Estimates, from a fitted model

For each compound: ML-estimated formation enthalpy [eV/at.]; ML-estimated Debye temperature [kelvin]; ML-estimated highest optical phonon frequency [cm⁻¹]; ML-estimated volume per atom [Å³ per atom]; ML-estimated Young's modulus [gigapascals]
PdNF: -0.44 270 1000 13.0 71
Ag<sub>3</sub>BSe<sub>3</sub>: -0.13 130 710 21 23.7
WSO<sub>6</sub> (C2/c): -1.7 300 1300 13.8 62
CoAu: 0.10 250 210 14.1 145
NdFeS<sub>3</sub>: -1.5 310 360 19.6 94
PrSeF: -3.2 310 290 19.8 119
Ca<sub>2</sub>Pr<sub>2</sub>O<sub>5</sub>: -3.5 420 580 15.1 150
SrFeSi2O6: -3.0 510 1100 12.0 133
YNi<sub>13</sub>: -0.15 430 310 12.1 207
MgAu<sub>2</sub>C<sub>4</sub>N<sub>4</sub>: 0.18 200 2300 17.8 31.0
Zr<sub>2</sub>MnN<sub>3</sub>: -1.5 570 610 11.3 316
Ag<sub>3</sub>Se<sub>2</sub> (P-42<sub>1</sub>m): -0.11 160 200 22 37.4
Cr<sub>2</sub>V<sub>6</sub>O<sub>19</sub>: -2.3 420 990 13.8 83
Ti2C: -0.76 580 690 13.2 202
Zn<sub>2</sub>S<sub>3</sub>O<sub>8</sub>: -1.5 330 1100 13.5 50.0
PAg: -0.02 240 400 19.2 65